{"compound": "amorphous Cu₄N₉P₆₃W₂₄", "method": "ML-r2SCAN", "remark": "a learned potential made the glass; the modulus is about 15% above a fully relaxed glass's", "Young's modulus [GPa]": 114}
{"compound": "amorphous In69Ni14Ti17", "method": "ML-r2SCAN", "remark": "a learned potential made the glass; the modulus is about 15% above a fully relaxed glass's", "Young's modulus [GPa]": 57}
{"compound": "amorphous Si₀.₄₆Hf₀.₄₅Zr₀.₀₉O₂", "method": "ML-r2SCAN+rVV10", "remark": "a learned potential made the glass", "Young's modulus [GPa]": 95}
{"compound": "amorphous Si₀.₆₇C₀.₁₂N₀.₂₁ (density 2.502 g/cm³)", "method": "ML-r2SCAN+rVV10", "remark": "a learned potential made the glass", "Young's modulus [GPa]": 160}
{"compound": "amorphous Hf53W19Ta18Ge10 oxide", "method": "ML-r2SCAN+rVV10", "remark": "a learned potential made the glass", "Young's modulus [GPa]": 90}
{"compound": "amorphous In₂O₃-P₂O₅-ZnO (38.7 mol% ZnO and 22.6 mol% P₂O₅, balance In₂O₃)", "method": "ML-r2SCAN+rVV10", "remark": "a learned potential made the glass", "Young's modulus [GPa]": 85}
{"compound": "amorphous B68Mg14Al13Si5 oxide", "method": "ML-r2SCAN+rVV10", "remark": "a learned potential made the glass", "Young's modulus [GPa]": 51}
{"compound": "amorphous B₂₂Co₅₁Nb₂₇", "method": "ML-r2SCAN", "remark": "a learned potential made the glass; the modulus is about 15% above a fully relaxed glass's", "Young's modulus [GPa]": 189}